Rough figures, taken from calculations and perturbed at random

Calculations on a vacancy of Hf next to a vacancy of O in Hf0.5Zr0.5O2 in hafnia's polar orthorhombic form, with Hf and Zr in alternate (001) planes with approximate HSE06 (remark: the host may rearrange around v_Hf–v_O(0); v_Hf(0) can rearrange into a lower defect; the host may rearrange around v_Hf(0); v_Hf can rearrange into a lower defect) yield a neutral complex dissociation energy of 6.02 eV.
Calculations on Al occupying one Zn site directly beside an extra H atom between lattice sites in zinc-blende ZnSe (F-43m) with approximate HSE06 yield a binding energy, neutral complex from neutral partners of 2.5 eV.
Calculations on B on the Si sublattice adjacent to the S_C substitutional defect in 4H-SiC with approximate HSE06 yield a binding energy (positive if they attract) (between neutral defects) of 3.6 eV.
With approximate HSE06, we obtain for Pt occupying one Si site immediately neighbouring In on the Si sublattice in Si-I a neutral-state association energy of 1.39 eV.